formula  symmetry  system  theory  remark  result
non-crystalline Si14.6Al8.2Ge6.8B6.1O64.3  -  -  ML-r²SCAN with HSE06's shift  a learned potential made the glass; this method failed a lab check  estimated E_Tauc 5.68 eV
(001)-oriented monoclinic HgGeN2 surface  P21/c, monoclinic  from the bulk band edges  ML-HSE06  -  ionization energy 5.99 eV
monoclinic YAuSi3  P2/m, monoclinic  -  ML-r²SCAN  -  bulk elastic modulus 104 GPa
tetragonal zirconium(IV) silicate  I41/a, tetragonal  point defect As_Si  ML-r²SCAN with HSE06 band edges  further charges may be stable  acceptor ionization energy (1-/0) 4.41 eV
a-ZrO2 with a Rh3Ir overlayer, interfacial oxygen 2 nm⁻²  -  -  ML-r²SCAN  a learned potential made the glass  unrelaxed work of adhesion 2.02 J m-2
Ca2MgGeN  P4/mmm  -  ML-r²SCAN  -  estimated band-gap energy 0.00 eV
tetragonal BeTcY2O6  I41/amd, tetragonal  -  ML-HSE06  -  ΔHf -2.86 eV atom⁻¹
non-crystalline Si–La–O–N (27.7 at.% Si, 10.8 at.% La, 41.9 at.% O and 19.7 at.% N)  -  -  an ML model of a learned potential  -  volumetric mass density 3.88 g/cm³